# Learned estimates of DFT results for materials that may not exist (not calculations)

When Cu4Au4Ga [I4/mmm] is calculated with ML-DFT (r2SCAN), the resistivity times mean free path along best axis is 9.0 ×10⁻¹⁶ Ω m². When Mg6SrGe2 [P4/mmm, tetragonal] is calculated with ML-DFT (r2SCAN), the resistivity times mean free path along best axis is 17.2 ×10⁻¹⁶ Ω m². We ran ML-DFT (r2SCAN) on Ca6Au5Cu [Immm] and found that its resistivity times mean free path along best axis is 9.7 ×10⁻¹⁶ Ω m². When CoMnAsF [P4/nmm, tetragonal] is calculated with ML-r2SCAN+rVV10, the resistivity times mean free path along best axis is 18.0 ×10⁻¹⁶ Ω m². We ran ML-DFT (r2SCAN) on HfY2N2 [C2/c, monoclinic] and found that its resistivity times mean free path along best axis is 19.6 ×10⁻¹⁶ Ω m². When La2W4In3 [Cmce] is calculated with ML-DFT (r2SCAN), the resistivity times mean free path along best axis is 20.9 ×10⁻¹⁶ Ω m². We ran ML-DFT (r2SCAN) on Ru2GaIn4Gd5 [Fddd, orthorhombic] and found that its resistivity times mean free path along best axis is 21.2 ×10⁻¹⁶ Ω m². We ran ML-DFT (r2SCAN) on Cu6In11La8Ba [Pmm2, orthorhombic] and found that its resistivity times mean free path along best axis is 18.6 ×10⁻¹⁶ Ω m². When Pd4Cu3MnTaCa3 [P4mm, tetragonal] is calculated with ML-DFT (r2SCAN), the resistivity times mean free path along best axis is 18.7 ×10⁻¹⁶ Ω m². When TaZnIn [P-6m2] is calculated with ML-DFT (r2SCAN), the resistivity times mean free path along best axis is 24.3 ×10⁻¹⁶ Ω m². When CaFeNiP2 [I-4m2] is calculated with ML-DFT (r2SCAN), the resistivity times mean free path along best axis is 22.1 ×10⁻¹⁶ Ω m². When AlBe4Pt [R-3m, rhombohedral] is calculated with ML-DFT (r2SCAN), the resistivity times mean free path along best axis is 14.9 ×10⁻¹⁶ Ω m².